| compound | symmetry | case | functional | remark | defect's formation energy in mid-gap, under the growth that favours it [eV] |
|---|---|---|---|---|---|
| HgZnBr4 | I-4 | Te_Br | an ML model of the study of a defect (r2SCAN+rVV10, against HSE06's band edges) | further charges may be stable | 1.36 |